Estimated by a model fitted to DFT

Fm-3m Cu (111)/P6_3/mmc Cd (0001) | ML-estimated r2SCAN+rVV10 | ideal work of separation 2.06 J/m^2
Pm-3m SrTl (111)/P6_422 TaSi2 (0001) | ML-estimated r2SCAN+rVV10 | ideal work of separation 1.92 J/m^2
P6_3/mmc Mg (0001)/Cmmm Ta5B6 (111) | ML-estimated r2SCAN+rVV10 | ideal work of separation 2.54 J/m^2
Pm-3m SrMnO3 (100)/I4/mmm Sr2ZnN2 (001) | ML-estimated r2SCAN+rVV10 | ideal work of separation 3.46 J/m^2
F-43m ZnTe (111)A/F-43m BN (111)A | ML-estimated r2SCAN+rVV10 | ideal work of separation 1.28 J/m^2
I4/mmm NbPd3 (101)/Pnma NiGe (101) | ML-estimated r2SCAN+rVV10 | ideal work of separation 4.03 J/m^2
Zr(0001) on HfO2(210) (polar orthorhombic hafnia structure) | ML-estimated r2SCAN+rVV10 (remark: this method failed a lab check: a work of adhesion's change between two substrates) | ideal work of separation 2.14 J/m^2
Fm-3m Al (100)/I-42d AgAlSe2 (110) | ML-estimated r2SCAN+rVV10 (remark: this method failed a lab check: work of separation) | ideal work of separation 0.75 J/m^2
I4/mmm TaNi2(112) on Fm-3m LiI(110) | ML-estimated r2SCAN+rVV10 (remark: this method failed a lab check: work of separation) | ideal work of separation 0.88 J/m^2
Cmcm ScGe2 (010)/Fd-3m Si (111) | ML-estimated r2SCAN+rVV10 (remark: this method failed a lab check: work of separation) | ideal work of separation 2.44 J/m^2
Pnma Pt3Ge2 (100)/Pnma NiGe (101) | ML-estimated r2SCAN+rVV10 | ideal work of separation 3.55 J/m^2
I4/mcm Hf2Si (211)/Fm-3m VH2 (110) | ML-estimated r2SCAN+rVV10 | ideal work of separation 3.3 J/m^2